Surrogate-model predictions

ML-predicted r2SCAN+rVV10 gives HfW2 (111) (Fd-3m)/4H SiC (0001)B (remark: this method failed a lab check: work of separation) an ideal work of separation of 5.65 J/m².

ML-predicted r2SCAN+rVV10 predicts that I4/mmm In(101) on Pm-3n V3Sb(111) has an ideal work of separation of 2.65 J/m².

ML-predicted r2SCAN+rVV10 gives NiGe (001) (Pnma)/Ca2Ta2O7 (100) (Fd-3m) (remark: this method failed a lab check: work of separation) an ideal work of separation of 0.79 J/m².

ML-predicted r2SCAN+rVV10 gives Ce (111) on NbN (110) (remark: this method has passed no lab check, and failed one on pairs that react) an ideal work of separation of 3.59 J/m².

ML-predicted r2SCAN+rVV10 predicts that Fm-3m AgBr(100) on P-3m1 SrZn2As2(10-11) has an ideal work of separation of 0.82 J/m².

ML-predicted r2SCAN+rVV10 gives Ni3Ge (110) (Pm-3m)/PtS2 (0001) (P-3m1) (remark: this method failed a lab check: work of separation) an ideal work of separation of 2.18 J/m².

ML-predicted r2SCAN+rVV10 gives Ru (0001) (P63/mmc)/Ni2Si (100) (Pnma) an ideal work of separation of 4.4 J/m².

ML-predicted r2SCAN+rVV10 predicts that AuSn (0001) (P63/mmc)/Cu3Ge (100) (Pmmn) has an ideal work of separation of 1.76 J/m².

ML-predicted r2SCAN+rVV10 predicts that CoGa (110) (Pm-3m)/PtSn (10-11) (P63/mmc) has an ideal work of separation of 2.4 J/m².

ML-predicted r2SCAN+rVV10 predicts that P63/mmc AuSn(10-10) on Fm-3m LaS(100) has an ideal work of separation of 1.36 J/m².

ML-predicted r2SCAN+rVV10 predicts that LiGa (110) (Fd-3m)/Ba3SnO (110) (Pm-3m) has an ideal work of separation of 0.8 J/m².

ML-predicted r2SCAN+rVV10 gives K (110) on ε-TaN-structured TaN (10−11) (remark: this method has passed no lab check, and failed one on pairs that react) an ideal work of separation of 1.14 J/m².